Surrogate-model predictions

ML-r²SCAN+rVV10 predicts that Pnma PdSi(011)/Fm-3m K2S(110) (remark: this method failed a lab check: work of separation) has a work of interfacial separation of 1 J/m^2.

ML-r²SCAN+rVV10 gives P4/mbm RbAlF4(001)/I-43d Sc4C3(100) a work of interfacial separation of 0.7 J/m^2.

ML-r²SCAN+rVV10 gives Cmcm LaRh(010)/P63mc ZnS(10-10) [4H polytype] (remark: this method failed a lab check: work of separation) a work of interfacial separation of 1.4 J/m^2.

ML-r²SCAN+rVV10 gives P21/m Zn3Mo2O9(001)/R-3m TlBiTe2(0001) a work of interfacial separation of 0.4 J/m^2.

ML-r²SCAN+rVV10 gives P41212 SiO2(100)/F-43m BeS(110) a work of interfacial separation of 2.1 J/m^2.

ML-r²SCAN+rVV10 gives Pm-3m SrTl(111)/Im-3m V(111) a work of interfacial separation of 2.4 J/m^2.

ML-r²SCAN+rVV10 gives Fm-3m CaS(100)/Pnnm In4Se3(010) a work of interfacial separation of 0.3 J/m^2.

ML-r²SCAN+rVV10 gives Im-3m Nb(100)/Pnma Pt2Ge3(001) a work of interfacial separation of 3.9 J/m^2.